Estimates for ideal, clean interfaces

When cubic AgCl (100)/chalcopyrite-type CuPN2 (101) is calculated with surrogate r2SCAN+rVV10, the work of separation is 1.4 J/m².

When hexagonal Pt2B (0001)/trigonal Ti6O (0001) is calculated with surrogate r2SCAN+rVV10, the work of separation is 5.92 J/m².

When cubic ThN (100)/tetragonal Zr2Ni (101) is calculated with surrogate r2SCAN+rVV10, the work of separation is 2.61 J/m².

We ran surrogate r2SCAN+rVV10 on orthorhombic Co2Si (101)/ZrSi2-type HfGe2 (021) and found that its work of separation is 3.35 J/m².

When P63/mmc PtSn(10-10) on I4/mmm WSi2(101) is calculated with surrogate r2SCAN+rVV10, the work of separation is 2.28 J/m².

When cubic SrMg (110)/orthorhombic BaTiO3 (100) is calculated with surrogate r2SCAN+rVV10 (remark: this method failed a lab check: work of separation), the work of separation is 1.81 J/m².

We ran surrogate r2SCAN+rVV10 on orthorhombic InGaN2 (110) [wurtzite (10-10)]/orthorhombic BaPdS2 (010) and found that its work of separation is 1.58 J/m².

We ran surrogate r2SCAN+rVV10 on hexagonal Co (0001)/tetragonal TiAl3 (001) and found that its work of separation is 4.17 J/m².